crystal & functional & remark & contact angle [deg] \\
\hline
Cu(111) on Re-ended ReB2(0001) (rhenium diboride structure) & ML-r2SCAN+rVV10 & this method failed a lab check & 0 \\